Properties predicted by machine learning for real and hypothetical materials (not simulated directly):

ML-r2SCAN meta-GGA predicts that La6Sb5Rh4 (space group C2221) has a resistivity times mean free path of 49.5 ×10⁻¹⁶ Ω m².

ML-r2SCAN meta-GGA gives Ag1 Er2 Mn3 Ni1 Si1 (space group #123) a resistivity times mean free path of 29.9 ×10⁻¹⁶ Ω m².

ML-r2SCAN meta-GGA gives Cu12 Mn1 Ru3 (space group #123) a resistivity times mean free path of 13.2 ×10⁻¹⁶ Ω m².

ML-r2SCAN meta-GGA predicts that Ag3 Al1 (space group #187) has a resistivity times mean free path of 10.5 ×10⁻¹⁶ Ω m².

ML-r2SCAN meta-GGA gives Al5 Ba2 Zn1 (space group #63) a resistivity times mean free path of 32.1 ×10⁻¹⁶ Ω m².

ML-r2SCAN+rVV10 gives BaLi2In2 (space group Cmcm) a resistivity times mean free path of 27.7 ×10⁻¹⁶ Ω m².

ML-r2SCAN meta-GGA predicts that Co2 Ir1 Ni1 (space group #63) has a resistivity times mean free path of 9.5 ×10⁻¹⁶ Ω m².

ML-r2SCAN+rVV10 predicts that Sr2RhRa (space group R3m) has a resistivity times mean free path of 34.0 ×10⁻¹⁶ Ω m².

ML-r2SCAN meta-GGA gives Al1 N1 Ti1 V1 (space group #187) a resistivity times mean free path of 18.6 ×10⁻¹⁶ Ω m².

ML-r2SCAN meta-GGA gives Na1 O6 Sc5 (space group #12) a resistivity times mean free path of 15.9 ×10⁻¹⁶ Ω m².

ML-r2SCAN+rVV10 predicts that CoTa2Te4 (space group P-3m1) has a resistivity times mean free path of 39.9 ×10⁻¹⁶ Ω m².

ML-r2SCAN meta-GGA predicts that La12 Si5 Sn1 (space group #71) has a resistivity times mean free path of 50.4 ×10⁻¹⁶ Ω m².

ML-r2SCAN meta-GGA gives Ag1 Al3 (space group #62) a resistivity times mean free path of 11.3 ×10⁻¹⁶ Ω m².

ML-r2SCAN+rVV10 gives Cu2 Se3 Y6 (space group #225) a resistivity times mean free path of 29.9 ×10⁻¹⁶ Ω m².

ML-r2SCAN meta-GGA gives Mo2 Ta1 V5 (space group #139) a resistivity times mean free path of 6.02 ×10⁻¹⁶ Ω m².

ML-r2SCAN meta-GGA gives Ca1 F11 Zr2 (space group #72) a resistivity times mean free path of 90 ×10⁻¹⁶ Ω m².

ML-r2SCAN meta-GGA predicts that Ca1 Cu1 Pt1 Zn1 (space group #160) has a resistivity times mean free path of 13.0 ×10⁻¹⁶ Ω m².

ML-r2SCAN meta-GGA gives Au1 Li4 O1 Te2 Y2 (space group #10) a resistivity times mean free path of 39.4 ×10⁻¹⁶ Ω m².

ML-r2SCAN meta-GGA gives Mg3 Sr3 Zn8 (space group #12) a resistivity times mean free path of 18.4 ×10⁻¹⁶ Ω m².

ML-r2SCAN meta-GGA predicts that As3 Mg1 Sr2 Zn4 (space group #115) has a resistivity times mean free path of 31.6 ×10⁻¹⁶ Ω m².

ML-r2SCAN meta-GGA predicts that Ag1 Al1 Ba1 Pd1 (space group #160) has a resistivity times mean free path of 14.4 ×10⁻¹⁶ Ω m².

ML-r2SCAN meta-GGA predicts that ScTiPt2 (space group P4/mmm) has a resistivity times mean free path of 11.3 ×10⁻¹⁶ Ω m².

ML-r2SCAN meta-GGA gives Al1 La1 Pd2 Zn1 (space group #119) a resistivity times mean free path of 11.7 ×10⁻¹⁶ Ω m².

ML-r2SCAN meta-GGA predicts that Eu1 Ga2 Pd2 (space group #139) has a resistivity times mean free path of 12.4 ×10⁻¹⁶ Ω m².

ML-r2SCAN meta-GGA predicts that S7 Sc1 Y4 (space group #8) has a resistivity times mean free path of 63.0 ×10⁻¹⁶ Ω m².

ML-r2SCAN meta-GGA gives Zr2Cu3Al (space group P3m1) a resistivity times mean free path of 18.2 ×10⁻¹⁶ Ω m².

ML-r2SCAN meta-GGA predicts that SrTi2GaB2C4 (space group Pmm2) has a resistivity times mean free path of 25.3 ×10⁻¹⁶ Ω m².

ML-r2SCAN meta-GGA gives Al3 Cu3 Ni1 Pd9 (space group #123) a resistivity times mean free path of 17.9 ×10⁻¹⁶ Ω m².

ML-r2SCAN meta-GGA predicts that Se3 Te9 Zr8 (space group #8) has a resistivity times mean free path of 49.2 ×10⁻¹⁶ Ω m².

ML-r2SCAN meta-GGA predicts that Ca3 Sn1 Ta1 (space group #69) has a resistivity times mean free path of 34.2 ×10⁻¹⁶ Ω m².

ML-r2SCAN meta-GGA gives B2 Cr2 Pd7 Y21 (space group #123) a resistivity times mean free path of 39.3 ×10⁻¹⁶ Ω m².

ML-r2SCAN+rVV10 predicts that Ba2Ca3Bi7As (space group Imm2) has a resistivity times mean free path of 32.7 ×10⁻¹⁶ Ω m².